compound & symmetry & case & theory & ω at 90% κ$_{ph}$ accumulation [1/cm] \\
\hline
IrNaTeO$_6$ & No. 47 & at 300 K & ML-DFT (r2SCAN) & 187 \\
Nb$_2$Ti$_2$RbAsO$_{12}$ & No. 167 & at 300 K & ML-DFT (r2SCAN) & 340 \\
ReAuS$_2$ & No. 166 & at 300 K & ML-DFT (r2SCAN) & 148 \\
LaBa2H7 & P41212 & at 300 K & ML-DFT (r2SCAN) & 95 \\